Neural-network predictions for known or invented materials (not calculations):

compound; symmetry; case; method; remark; result
InSe (0001) (P63/mmc) covered by hexagonal Nd (0001); -; -; ML-r2SCAN+rVV10 with HSE06 band edges; "this method failed a lab check; 4f levels left out"; electron barrier 0.69 eV
RbCeZnSe3; Cmcm; -; ML-HSEsol; -; estimated band gap 3.11 eV
largely disordered Sc3Os/amorphous ZrO2, with 7 O/nm² at the interface; -; -; ML-r2SCAN; a learned potential made the glass; unrelaxed work of separation 4.30 J/m²
Cs2ZnS2; Ibam; -; ML-r2SCAN+rVV10; without LO-TO splitting; highest zone-center phonon frequency 293 cm-1
hexagonal Zr (0001) with a cubic LaSn3 (100) overlayer, coincidence cell 4; -; -; ML-r2SCAN+rVV10; this method failed a lab check; work of separation 2.91 J/m²
film of YPd3 on Si (111), with Sn segregated at the interface; -; -; ML-r2SCAN with HSE06 band edges; this method failed a lab check; electron barrier 0.57 eV
junction between Si0.21875Ge0.78125 and Si0.96875Sn0.03125 grown on Ge(001); -; -; ML-HSE06 + SOC; this method failed a lab check; hole barrier from the first layer into the second 0.35 eV
Au; Fm-3m; isolated Zn impurity; ML-r2SCAN; -; heat of solution from its element -0.53 eV
La (001) coating on PtSi (011); -; -; ML-r2SCAN+rVV10; this method failed a lab check; work of separation 3.16 J/m²
InCuPd; Imma; (031) surface; ML-r2SCAN; -; work function 4.36 eV
CuHgBeAlTe4; I-4; interstitial Ni (Ni_i); an ML model of the study of a defect (r2SCAN, against HSE06's band edges); further charges may be stable; defect's formation energy in mid-gap, under the growth that favours it 1.66 eV
C6H6N2O2; P21/c; (111) surface, from the bulk band edges; ML-r2SCAN; -; ionization energy 5.91 eV
Rb2Zr9Mo12Al5Te2; P-4m2; -; ML-r2SCAN; -; shear modulus 36.1 GPa
Re3Pt/amorphous ZrO2, with 4.5 O/nm² at the interface; -; -; ML-r2SCAN; "a learned potential made the glass; this method failed a lab check"; effective work function 4.76 eV
CdZnO2; P3m1; O vacancy; ML-DD-RSH-CAM; further charges may be stable; transition level above valence band (+1/0) 2.11 eV
PbSn(BO3)2; R-3; single Pb ↔ B site swap, charge: 0; ML-r2SCAN; -; energy to exchange two nearby atoms 3.64 eV
Pt3Zn2; P4/m; (201) surface; ML-r2SCAN; -; surface energy 1.52 J/m2
TlMn3Al4O12; Im-3; neutral vacancy on the Tl sublattice (VTl), at the Tl-rich extreme; ML-r2SCAN+U; -; formation energy 4.25 eV
ZrAl4CuIr; I41/amd; (100) surface; an ML model of the study of adsorption in HSE06 (starting from r2SCAN's structures); -; adsorption energy of H by HSE06 -0.76 eV
Zr2AsS; R3m; -; ML-r2SCAN; -; shear modulus 61 GPa
amorphous Zr0.75Sr0.25O0.88N0.58; -; -; ML-r2SCAN with HSE06's shift; "a learned potential made the glass; this method failed a lab check"; estimated Tauc gap 3.22 eV
VTcN4H4; Pmma; (201) surface; ML-r2SCAN; -; surface energy 0.93 J/m2
SiGeTeSeS2; Pc; (11-2) surface, from the bulk band edges; ML-r2SCAN; -; ionization energy 6.10 eV
PdPt/amorphous ZrO2; -; -; ML-r2SCAN; "a learned potential made the glass; this method failed a lab check"; effective work function 5.01 eV
amorphous SnO2–Ga2O3–ZnO–In2O3 (60.8 mol% SnO2, 20.3 mol% Ga2O3, 12.7 mol% ZnO, 6.3 mol% In2O3); -; -; ML-r2SCAN+rVV10; a learned potential made the glass; density 6.22 g/cm³
SnBi/amorphous SiO2; -; -; ML-r2SCAN; a learned potential made the glass; unrelaxed work of separation 0.04 J/m²
amorphous Si84C16 (mass density 2.271 g cm⁻³); -; -; ML-r2SCAN+rVV10; a learned potential made the glass; formation energy 0.31 eV/atom
amorphous W42Bi29Sb20Se9 (at.%); -; -; ML-r2SCAN+rVV10; a learned potential made the glass; density 10.57 g/cm³
LiC2H6SeI; P21/c; (102) surface; ML-r2SCAN+rVV10; -; ionization energy 5.61 eV
Sr3Si(BF4)4F6; P1; -; ML-r2SCAN; -; shear modulus 15.4 GPa
InP/Al0.6875Ga0.3125As0.25Sb0.75 on GaSb(001); -; -; ML-HSE06 + SOC; this method failed a lab check; hole barrier from the first layer into the second -0.48 eV
Y3Sc4S8; C2/m; neutral vacancy on the S sublattice (VS), at the S-rich extreme; ML-r2SCAN; -; formation energy 4.74 eV